Ca6TbIn4CuPd [F-43m] by ML-r2SCAN meta-GGA => interband ε2 (5 eV) 4.65
HfTa2P [Cmcm] by ML-r2SCAN meta-GGA => interband ε2 (5 eV) 11.4